Ca8Se2IrPt (Cmm2); ML-DFT (r2SCAN); rms Fermi velocity 3.17 ×10⁵ m/s